{"compound": "Ni4LiSe8", "space_group": "C2/m", "method": "ML-r²SCAN", "imaginary part of the interband dielectric function at 3 eV": 8}
{"compound": "MgZrZn2", "space_group": "P4/mmm", "method": "ML-r²SCAN", "imaginary part of the interband dielectric function at 3 eV": 16}
{"compound": "Ca3Ag2Ge", "space_group": "P-3m1", "method": "ML-r²SCAN", "imaginary part of the interband dielectric function at 3 eV": 7.4}
{"compound": "YNi2Au3", "space_group": "Cmcm", "method": "ML-r²SCAN", "imaginary part of the interband dielectric function at 3 eV": 12}
{"compound": "Mg21Nb2Zn2Bi7", "space_group": "P-1", "method": "ML-r²SCAN", "imaginary part of the interband dielectric function at 3 eV": 19}
{"compound": "Ca4Zn3Ge2Ir4Rh3", "space_group": "P4", "method": "ML-r²SCAN", "imaginary part of the interband dielectric function at 3 eV": 10}
{"compound": "RhSi4", "space_group": "P3_121", "method": "ML-r²SCAN", "imaginary part of the interband dielectric function at 3 eV": 26}
{"compound": "Y8NiAl3", "space_group": "P63mc", "method": "ML-r²SCAN", "imaginary part of the interband dielectric function at 3 eV": 12}
{"compound": "Ca2Ir2Si", "space_group": "Immm", "method": "ML-r²SCAN", "imaginary part of the interband dielectric function at 3 eV": 10}
{"compound": "CuPdPtS4", "space_group": "Cm", "method": "ML-r²SCAN", "imaginary part of the interband dielectric function at 3 eV": 12}
{"compound": "Ru5Al", "space_group": "Amm2", "method": "ML-r²SCAN", "imaginary part of the interband dielectric function at 3 eV": 27}
{"compound": "Ba4PdGa3", "space_group": "Pmm2", "method": "ML-r²SCAN", "imaginary part of the interband dielectric function at 3 eV": 8}